Machine-learning estimates for materials that may not exist

ML-r2SCAN run on Co alloyed with I (T = 850 K) finished: free energy of segregation to grain boundaries = -1.25 eV
ML-r2SCAN run on Ni alloyed with V (T = 750 K) finished: free energy of segregation to grain boundaries = -0.18 eV
ML-r2SCAN run on Li in Cu at 900 K finished: free energy of segregation to grain boundaries = -0.23 eV
ML-r2SCAN run on Rh alloyed with O (T = 450 K) finished: free energy of segregation to grain boundaries = -1.21 eV
ML-r2SCAN run on Ni in Ta at 500 K finished: free energy of segregation to grain boundaries = -1.30 eV
ML-r2SCAN run on Cu in Au at 800 K finished: free energy of segregation to grain boundaries = -0.16 eV
ML-r2SCAN run on Mn in Rh at 600 K finished: free energy of segregation to grain boundaries = -0.13 eV
ML-r2SCAN run on Co alloyed with Sn (T = 450 K) finished: free energy of segregation to grain boundaries = -0.65 eV
ML-r2SCAN run on Ag alloyed with I (T = 400 K) finished: free energy of segregation to grain boundaries = -0.70 eV
ML-r2SCAN run on Ag alloyed with Se (T = 700 K) finished: free energy of segregation to grain boundaries = -0.31 eV
ML-r2SCAN run on Sb in hcp Co at 850 K finished: free energy of segregation to grain boundaries = -0.58 eV
ML-r2SCAN run on Ga in Pd at 600 K finished: free energy of segregation to grain boundaries = -0.25 eV
ML-r2SCAN run on Au alloyed with Cr (T = 600 K) finished: free energy of segregation to grain boundaries = -0.10 eV
ML-r2SCAN run on Hg in Cu at 850 K finished: free energy of segregation to grain boundaries = -0.51 eV
ML-r2SCAN run on Au alloyed with H (T = 800 K) finished: free energy of segregation to grain boundaries = -0.12 eV
ML-r2SCAN run on W in Pd at 400 K finished: free energy of segregation to grain boundaries = -0.18 eV
ML-r2SCAN run on Mo alloyed with Ni (T = 800 K) finished: free energy of segregation to grain boundaries = -1.19 eV
ML-r2SCAN run on Pd alloyed with Ba (T = 900 K) finished: free energy of segregation to grain boundaries = -1.37 eV
ML-r2SCAN run on Cu alloyed with Cr (T = 750 K) finished: free energy of segregation to grain boundaries = -0.30 eV
ML-r2SCAN run on Mg in Ag at 800 K finished: free energy of segregation to grain boundaries = -0.13 eV
ML-r2SCAN run on Ta alloyed with Cl (T = 500 K) finished: free energy of segregation to grain boundaries = -1.94 eV
ML-r2SCAN run on Sr in Ru at 450 K finished: free energy of segregation to grain boundaries = -1.69 eV
ML-r2SCAN run on H in Al at 900 K finished: free energy of segregation to grain boundaries = -0.18 eV
ML-r2SCAN run on Ru alloyed with Tl (T = 600 K) finished: free energy of segregation to grain boundaries = -0.96 eV